Estimates for ideal, clean interfaces

1. I-4 Zr3Te(101) on P63mc InN(11-20): ML-r2SCAN+rVV10 (remark: this method failed a lab check: work of separation) work of separation 2.75 J/m2